# Predictions of a model fitted to DFT for known or invented materials

Task: estimate the ML-r2SCAN+rVV10 with HSE06 band edges result for Dy_{La} in La4N2Se3 (space group C2/c) (defect formation energy minimized over growth conditions) (remark: further charges may be stable).
Answer: defect formation enthalpy with the Fermi energy at midgap 0.39 eV

Task: estimate the ML-r2SCAN with HSE06 band edges result for H_{i} in BaSr4Au2O8 (space group I4/mmm) (defect formation energy minimized over growth conditions) (remark: further charges may be stable).
Answer: defect formation enthalpy with the Fermi energy at midgap 1.05 eV